Rough figures, taken from calculations and perturbed at random

Sc2O3 (Ia-3), vacancy-mediated lanthanum diffusion, bixbyite, on Sc's site, paired with a vacancy of Sc, charge -3
functional: approximate HSE06
migration enthalpy (in all three dimensions): 3.15 eV

bulk 2H-WS2, single Nb atom replacing W as a nearest neighbour of a single N atom replacing S
functional: approximate HSE06
transition level above valence band (0/-1): 0.24 eV

ferroelectric orthorhombic HfO2, complex of the N_O substitutional defect and N on the O sublattice at nearest-neighbour separation
functional: approximate HSE06
location of ε(+2/+1) above the valence band edge: 2.12 eV

HfZrO4 (Pc), Al on Zr's site next to Al on Zr's site, an ordered alloy
functional: approximate HSE06
energy lowering upon pairing, Al_Zr(-1) + Al_Zr(-1) → Al_Zr–Al_Zr(-2): 0.07 eV

wurtzite AlN, one Si atom in place of a host Al atom directly beside the Ti_Al substitutional defect
functional: approximate HSE06
ε(0/-1) − E_V: 6.01 eV

periclase (MgO), first-neighbour pair formed by Li substituting for Mg and substitutional Li on the Mg site
functional: approximate HSE06
binding energy when E_F lies at mid-gap: -0.17 eV

ZrO2 (P21/c), interstitial Pd diffusion, monoclinic, charge +2
functional: approximate r2SCAN
diffusion barrier (within the (1 0 0) plane): 3.35 eV

cubic In2O3, 1NN complex of Si occupying one In site with the In monovacancy
functional: approximate HSE06
remark: the host may rearrange around Si_In–v_In(+1)
+1/-2 ionization level above the VBM: 1.97 eV

alpha-quartz SiO2 (P3221), substitutional Mg on the Si site as a nearest neighbour of Mg occupying one Si site
functional: approximate HSE06
remark: Mg_Si–Mg_Si can rearrange into a lower defect
-1/-2 ionization level above the VBM: 4.53 eV

zinc-blende GaAs (F-43m), nearest-neighbour pair of one B atom in place of a host Ga atom and S on the As sublattice
functional: approximate HSE06
E_B (neutral): -0.75 eV

2H-WSe2, Re_W-V_W complex
functional: approximate HSE06
transition level above valence band (0/-1): 0.38 eV

Si, N on interstitial sites in charge state -1, diamond-cubic
functional: approximate HSE06
migration enthalpy (in all three dimensions): 0.72 eV